Surrogate-model predictions

A vacancy on the Ti sublattice as a nearest neighbour of C substituting for O in anatase TiO2 [I41/amd] was studied in ML-predicted HSE06 (remark: shallow levels aren't counted), where its +2/0 level relative to the VBM equals 2.98 eV.
A complex of Cd substituting for Ga and a N interstitial in wurtzite GaN was studied in ML-HSE06 (remark: shallow levels aren't counted), where its transition level above valence band (0/-1) equals 2.66 eV.
Na on the B sublattice adjacent to a vacancy left by a missing B atom in zinc-blende BAs was studied in ML-estimated HSE06 (remark: shallow levels aren't counted), where its thermodynamic charge transition level (0/-1) from the valence band equals 0.8 eV.
H at an interstitial site paired with vanadium at an interstitial site in bixbyite In$_{2}$O$_{3}$ [Ia$\bar{3}$] was studied in ML-predicted HSE (remark: shallow levels aren't counted), where its E(+2/+1) - E$_{VBM}$ equals 2.53 eV.
Within ML-HSE06, a missing oxygen atom beside iodine on the oxygen site in rock-salt MgO (remark: shallow levels aren't counted) is found to have a transition level above valence band (+3/+2) of 2.47 eV.
Within estimated HSE06, W on the C sublattice paired with Ta occupying one Si site at nearest-neighbour distance in 3C-SiC [F-43m] (remark: shallow levels aren't counted) is found to have a thermodynamic charge transition level (+2/+1) from the valence band of 1.81 eV.
A complex of an As_La substitution and yttrium in place of one lanthanum atom in hexagonal La2O3 [P-3m1] was studied in ML-predicted HSE06 (remark: shallow levels aren't counted), where its (-2/-4) level measured from the valence band maximum equals 4.46 eV.
The 1NN complex of P substituting for Al with Be at a site normally held by Al in B3 AlAs was studied in ML-estimated HSE06 (remark: shallow levels aren't counted), where its +1/0 thermodynamic level (from VBM) equals 1.43 eV.
The nearest-neighbour configuration of Ta at a site normally held by Si and a single Mn atom replacing Hf in HfSiO4 [I41/amd] was studied in ML-predicted HSE06 (remark: shallow levels aren't counted), where its ε(-1/-2) above the valence band maximum equals 6.06 eV.
A single F atom replacing O with Sr occupying one Ga site as its nearest neighbour in monoclinic Ga2O3 was studied in ML-estimated HSE06 (remark: shallow levels aren't counted), where its +1/0 thermodynamic level (from VBM) equals 0.57 eV.
Within surrogate HSE06, a complex of Na on the Hf site and substitutional Sr on the Hf sublattice in Hf0.5Zr0.5O2 in hafnia's polar orthorhombic form, with Hf and Zr in alternate (001) planes (remark: shallow levels aren't counted) is found to have a -3/-5 level, VBM-referenced of 2.11 eV.
A vacancy of O next to interstitial H in α-quartz SiO2 was studied in surrogate HSE06 (remark: shallow levels aren't counted), where its energy of the +3/+1 transition above the valence band top equals 1.3 eV.
Within ML-predicted HSE06, the nearest-neighbour configuration of Zr at a site normally held by Al and interstitial Mn in α-Al2O3 (remark: shallow levels aren't counted) is found to have a transition level for +2/+1 relative to the VBM of 4.61 eV.
Within ML-predicted HSE06, an interstitial Mn atom and Cu at an interstitial site side by side in monoclinic HfO2 (remark: shallow levels aren't counted) is found to have a (+4/+3) level measured from the valence band maximum of 1.95 eV.
Arsenic substituting for oxygen paired with an extra, interstitial hydrogen atom in wurtzite ZnO was studied in ML-estimated HSE06 (remark: shallow levels aren't counted), where its thermodynamic charge transition level (+2/+1) from the valence band equals 0.38 eV.
Within estimated HSE06, the N_O-V_Zr pair in monoclinic ZrO2 (remark: shallow levels aren't counted) is found to have a transition level for +3/+1 relative to the VBM of 1.99 eV.
I replacing a N atom next to a V_O vacancy in orthorhombic Si2N2O was studied in ML-HSE06 (remark: shallow levels aren't counted), where its transition level above valence band (+2/0) equals 3.41 eV.
Hf on Sr's site next to Se on O's site in tetragonal SrTiO3 was studied in ML-estimated HSE06 (remark: shallow levels aren't counted), where its transition level above valence band (+2/+1) equals 3.27 eV.
Within estimated HSE06, the Nb_Si-V_O complex in zircon, ZrSiO4 (remark: shallow levels aren't counted) is found to have a +1/0 level, VBM-referenced of 4.2 eV.
Br at a site normally held by N paired with substitutional Hf on the Si site at nearest-neighbour distance in β-Si3N4 was studied in estimated HSE06 (remark: shallow levels aren't counted), where its location of ε(-1/-2) above the valence band edge equals 4.79 eV.
Within ML-estimated HSE06, a Ni_i interstitial beside an extra, interstitial H atom in cubic diamond (C) (remark: shallow levels aren't counted) is found to have a transition level above valence band (0/-1) of 4.03 eV.
Cadmium at an indium site paired with substitutional magnesium on the zinc sublattice in crystalline InGaZnO4, with Ga and Zn ordered in rows was studied in ML-estimated HSE06 (remark: shallow levels aren't counted), where its location of ε(0/-1) above the valence band edge equals 0.59 eV.
O occupying one S site next to Cl at a site normally held by S in molybdenite (MoS2) [P63/mmc] was studied in estimated HSE06 (remark: shallow levels aren't counted), where its ε(+1/0) referenced to the valence band edge equals 0.88 eV.
Within ML-predicted HSE06, the Cd_Sc substitutional defect with an interstitial Ni atom as its nearest neighbour in cubic Sc2O3 [Ia-3] (remark: shallow levels aren't counted) is found to have a position of the 0/-1 level above the VBM of 3.79 eV.